## tetragonal MoSi2(001) on top of cubic MgTe2(100)
ML-r²SCAN+rVV10 with HSE06 band edges results
remark: this method failed a lab check
Schottky barrier height for holes: 0.66 eV